# Machine-learning estimates for materials that may not exist

We ran ML-r2SCAN with HSE06 band edges on P on Si's site in BaSi2 [Pnma] (in the growth that favours it most) (remark: further charges may be stable) and found that its formation energy with Fermi level at valence band top (charge -1) is 2.14 eV.

When interstitial H in Cu2CdGeTeS3 [Cm] (in the growth that favours it most) is calculated with ML-r2SCAN with HSE06 band edges (remark: further charges may be stable), the formation energy with Fermi level at valence band top (charge -1) is 2.89 eV.

When a F-on-S substitution in tetragonal La2Pb2O2TeS [P4mm] (at the chemical potential limit most favorable to the defect) is calculated with ML-r2SCAN with HSE06 band edges (remark: further charges may be stable), the formation energy with Fermi level at valence band top (charge -1) is 2.38 eV.

When a F-site vacancy in monoclinic barium nickel fluoride (Ba2Ni3F10) [C2/m] (at the chemical potential limit most favorable to the defect) is calculated with ML-r2SCAN with HSE06 band edges (remark: further charges may be stable), the formation energy with Fermi level at valence band top (charge -1) is 6.47 eV.

We ran ML-r2SCAN with HSE06 band edges on a Eu-on-Sc substitution in trigonal scandium indium oxide (Sc4In2O9) [P-3c1] (at the chemical potential limit most favorable to the defect) (remark: further charges may be stable) and found that its formation energy with Fermi level at valence band top (charge -1) is 4.81 eV.

We ran ML-r2SCAN with HSE06 band edges on O on P's site in ZnSnAsP [I212121] (in the growth that favours it most) (remark: further charges may be stable) and found that its formation energy with Fermi level at valence band top (charge -1) is 2.59 eV.

When a native P interstitial in tetragonal indium gallium phosphide (InGaP2) [P-4m2] (at the chemical potential limit most favorable to the defect) is calculated with ML-r2SCAN+rVV10 with HSE06 band edges (remark: further charges may be stable), the formation energy with Fermi level at valence band top (charge -1) is 3.92 eV.

When Sm on Ta's site in CaBi2Ta2O9 [Cmc21] (in the growth that favours it most) is calculated with ML-r2SCAN with HSE06 band edges (remark: further charges may be stable), the formation energy with Fermi level at valence band top (charge -1) is 4.62 eV.

When a Co-on-Mg substitution in 1:2 ordered perovskite barium magnesium niobate (at the chemical potential limit most favorable to the defect) is calculated with ML-r2SCAN with HSE06 band edges (remark: further charges may be stable), the formation energy with Fermi level at valence band top (charge -1) is 3.52 eV.

When a native Te interstitial in tetragonal Ba2TeS [P-4m2] (at the chemical potential limit most favorable to the defect) is calculated with ML-r2SCAN with HSE06 band edges (remark: further charges may be stable), the formation energy with Fermi level at valence band top (charge -1) is 4.12 eV.

When an Au-on-Ag substitution in monoclinic Ag2Al2TeSe3 [C2] (at the chemical potential limit most favorable to the defect) is calculated with ML-r2SCAN+rVV10 with HSE06 band edges (remark: further charges may be stable), the formation energy with Fermi level at valence band top (charge -1) is 2.77 eV.

When antisite Sr on the Ca sublattice in monoclinic strontium calcium antimonide (Sr2CaSb2) [C2/m] (at the chemical potential limit most favorable to the defect) is calculated with ML-r2SCAN+rVV10 with HSE06 band edges (remark: further charges may be stable), the formation energy with Fermi level at valence band top (charge -1) is 1.84 eV.

When an Ir-on-Li substitution in triclinic potassium lithium niobium oxide (KLi4NbO5) [P-1] (at the chemical potential limit most favorable to the defect) is calculated with ML-r2SCAN with HSE06 band edges (remark: further charges may be stable), the formation energy with Fermi level at valence band top (charge -1) is 7.28 eV.

We ran ML-r2SCAN with HSE06 band edges on a P-on-Si substitution in orthorhombic magnesium silicon nitride [Pna21] (at the chemical potential limit most favorable to the defect) (remark: further charges may be stable) and found that its formation energy with Fermi level at valence band top (charge -1) is 7.24 eV.

We ran ML-r2SCAN+rVV10 with HSE06 band edges on a K-on-Ba substitution in monoclinic barium silver scandium selenide (BaAgScSe3) [P21/m] (at the chemical potential limit most favorable to the defect) (remark: further charges may be stable) and found that its formation energy with Fermi level at valence band top (charge -1) is 0.39 eV.

When a Se-site vacancy in trigonal Mg8Cd2SeS9 [P3m1] (at the chemical potential limit most favorable to the defect) is calculated with ML-r2SCAN+rVV10 with HSE06 band edges (remark: further charges may be stable), the formation energy with Fermi level at valence band top (charge -1) is 3.83 eV.

We ran ML-r2SCAN with HSE06 band edges on a native Te interstitial in cubic cadmium zinc telluride (CdZn3Te4) [P-43m] (at the chemical potential limit most favorable to the defect) (remark: further charges may be stable) and found that its formation energy with Fermi level at valence band top (charge -1) is 4.52 eV.

We ran ML-r2SCAN+rVV10 with HSE06 band edges on a Se-site vacancy in hexagonal W2SeS3 [P-6m2] (at the chemical potential limit most favorable to the defect) (remark: further charges may be stable) and found that its formation energy with Fermi level at valence band top (charge -1) is 2.96 eV.

We ran ML-r2SCAN with HSE06 band edges on F on S's site in K3Rb9V4S4O12 [Imm2] (in the growth that favours it most) (remark: further charges may be stable) and found that its formation energy with Fermi level at valence band top (charge -1) is 4.95 eV.

We ran ML-r2SCAN with HSE06 band edges on a P-on-N substitution in rhombohedral strontium titanium nitride (SrTiN2) [R-3m] (at the chemical potential limit most favorable to the defect) (remark: further charges may be stable) and found that its formation energy with Fermi level at valence band top (charge -1) is 3.89 eV.

When Cl on O's site in Ca3(BiO3)2 [R-3c] (in the growth that favours it most) is calculated with ML-r2SCAN with HSE06 band edges (remark: further charges may be stable), the formation energy with Fermi level at valence band top (charge -1) is 5.74 eV.

When antisite S on the Si sublattice in trigonal Mg8Si2NiSe2S12 [P3m1] (at the chemical potential limit most favorable to the defect) is calculated with ML-r2SCAN+rVV10 with HSE06 band edges (remark: further charges may be stable), the formation energy with Fermi level at valence band top (charge -1) is 3.93 eV.

When a Mg-on-In substitution in rhombohedral indium aluminum sulfide (In3AlS6) [R-3] (at the chemical potential limit most favorable to the defect) is calculated with ML-r2SCAN with HSE06 band edges (remark: further charges may be stable), the formation energy with Fermi level at valence band top (charge -1) is 1.74 eV.

When N on O's site in Mg2Al2Hf2O9 [Pbcn] (in the growth that favours it most) is calculated with ML-r2SCAN with HSE06 band edges (remark: further charges may be stable), the formation energy with Fermi level at valence band top (charge -1) is 4.89 eV.